Output of a DFT surrogate:

- amorphous tin barium aluminum gallium oxide (Ba/(Sn+Ba+Al+Ga) = 0.3, Al/(Sn+Ba+Al+Ga) = 0.06, Ga/(Sn+Ba+Al+Ga) = 0.03): ML-DFT-r2SCAN (remark: a learned potential made the glass) ε(0) 13.5
- amorphous titanium silicon tantalum oxide (Si/(Ti+Si+Ta) = 0.27, Ta/(Ti+Si+Ta) = 0.13): ML-DFT-r2SCAN (remark: a learned potential made the glass) ε(0) 15.7
- amorphous SiYON (33.3 at.% Si, 3.3 at.% Y, 46.9 at.% O and 16.5 at.% N): ML-DFT-r2SCAN (remark: a learned potential made the glass) ε(0) 6.07
- amorphous aluminum boron niobium oxide (B/(Al+B+Nb) = 0.41, Nb/(Al+B+Nb) = 0.09): ML-DFT-r2SCAN (remark: a learned potential made the glass) ε(0) 7.08
- amorphous Se-S-As (6 at.% S and 4 at.% As, balance Se): ML-DFT-r2SCAN (remark: a learned potential made the glass) ε(0) 8.1
- amorphous hafnium yttrium silicon oxide (Hf<sub>0.83</sub>Y<sub>0.09</sub>Si<sub>0.08</sub>O<sub>1.955</sub>): ML-DFT-r2SCAN (remark: a learned potential made the glass) ε(0) 17.7
- amorphous Ti50Ge34Zn16 oxide: ML-DFT-r2SCAN (remark: a learned potential made the glass) ε(0) 16.3
- amorphous silicon aluminum calcium oxide (Si<sub>0.86</sub>Al<sub>0.09</sub>Ca<sub>0.05</sub>O<sub>1.905</sub>): ML-DFT-r2SCAN (remark: a learned potential made the glass) ε(0) 4.43
- amorphous Ta48Co36B16 oxynitride with 87% N: ML-DFT-r2SCAN (remark: a learned potential made the glass) ε(0) 21.0
- amorphous Mg47As32Se21: ML-DFT-r2SCAN (remark: a learned potential made the glass) ε(0) 12.6
- amorphous Ag-Ge-P (44 at.% Ge and 7 at.% P, balance Ag): ML-DFT-r2SCAN (remark: a learned potential made the glass) ε(0) 24.5
- amorphous tantalum titanium zirconium oxide (Ti/(Ta+Ti+Zr) = 0.24, Zr/(Ta+Ti+Zr) = 0.18): ML-DFT-r2SCAN (remark: a learned potential made the glass) ε(0) 21.5